# Approximate values from a learned model for materials that may not exist (not first-principles results)

With ML-r²SCAN, we obtain for V4Pd5Ag4 in I4/m, #87 an estimated band gap with spin-orbit coupling of 0.00 eV. Calculations on NbGeBi in P4/nmm, #129 with ML-r²SCAN yield an elastic constant (C13) of 62 GPa.